A machine-learned model estimated all of the following values to approximate the stated functional; they are not calculations or measurements. Some random noise has been added.

Result for substitutional O on the Se site immediately neighbouring a single Li adatom in 1L-WSe2, estimated hybrid DFT (HSE06) level, neutral-state binding energy: 1.4 eV.
The entry for a complex of a F atom occupying a C lattice site and interstitial Al in 4H-silicon carbide records the estimated hybrid DFT (HSE06) binding energy (positive if they attract) (between neutral defects) as 2.6 eV.
The binding energy (positive if they attract) (between neutral defects) obtained with estimated hybrid DFT (HSE06) for interstitial platinum neighboring zinc incorporated on the scandium sublattice in C-type Sc₂O₃ is 4.9 eV.
The estimated hybrid DFT (HSE06) Eb (energy released on pairing) for neutral pair from neutral constituents for a defect pair of a Sr dopant on a Ga site and vanadium in an interstitial position in CuAu-I ordered InGaAs2 (modeled as an ordered alloy) is 1.64 eV.
The estimated hybrid DFT (HSE06) functional places the E_bind for neutral defects (isolated defects minus complex) for Va_Zr–Ca_Hf in ordered Hf0.5Zr0.5O2 (Pc, No. 7, modeled as an ordered alloy) at about -0.05 eV.
The entry for a complex of a Ca-on-Ga substitution and interstitial C in GaSb records the estimated hybrid DFT (HSE06) binding energy (positive if they attract) (between neutral defects) as 1.6 eV.
Entry for Al replacing Ti complexed with Hf replacing Ti in antiferrodistortive TiSrO3: estimated hybrid DFT (HSE06) binding energy (positive if they attract) (between neutral defects) = 0.6 eV.
Estimated hybrid DFT (HSE06) predicts the binding energy (positive if they attract) (between neutral defects) for C on Al's site next to interstitial Al in theta-Al2O3 (C2/m) to be 3.6 eV.
The binding energy (positive if they attract) (between neutral defects) that estimated hybrid DFT (HSE06) assigns to O on Se's site next to interstitial Pd in zinc-blende ZnSe (F-43m) is about 0.9 eV.
Within estimated hybrid DFT (HSE06), the binding energy (neutral defects, isolated defects minus complex) for a Br–Li defect pair (Br_Sb–Liᵢ) in zinc-blende gallium antimonide comes to 0.3 eV.
Estimated hybrid DFT (HSE06) predicts the binding energy (positive if they attract) (between neutral defects) for a pair made of an arsenic vacancy defect and interstitial nitrogen (Vac(As)–Nᵢ) in cubic BAs to be about 5.20 eV.
Applied to a vacancy of Ge next to Ta on Ge's site in rutile GeO2 (P42/mnm), estimated hybrid DFT (HSE06) gives the binding energy E_b for neutral defects (energy released on pairing) as about 3.53 eV.
Density functional theory with estimated hybrid DFT (HSE06) puts the binding energy for neutral defects (isolated defects minus complex) for the vacancy-Hf pair (V_{As}–Hf_{B}) in cubic boron arsenide at 4.0 eV.
